Output of a DFT surrogate for possibly hypothetical materials.

Formula & Space group & Functional & Volume per atom [Å3/atom] \\
\hline
KNd2AgS4 & Cmcm & ML-r2SCAN+rVV10 & 25.5 \\
CeBeSbN & P4/nmm & ML-r2SCAN & 18.6 \\
Sr2MnSnO6 & Fm-3m & ML-r2SCAN+U & 12.1 \\
Sc7Si3C & P4/mmm & ML-vdW-DF-cx & 18.2 \\
In3Co3TiO8 & R-3m & ML-r2SCAN & 12.3 \\
NaGaVO6 & P-3m1 & ML-r2SCAN+U & 12.4 \\
Si4Ag4GeO12 & Cc & ML-r2SCAN+rVV10 & 13.0 \\
FeBi2Ag3F12 & P3 & ML-r2SCAN & 14.1 \\
YGaSe3 & Pnma & ML-r2SCAN+rVV10 & 25.6 \\
Ba3Cu9Ag3AsSe16 & R-3m & ML-r2SCAN & 22.5 \\
Cs2GeSe & R-3m & ML-r2SCAN+rVV10 & 41.7 \\
BaCa3Ge10O6N12 & P1 & ML-r2SCAN & 13.5 \\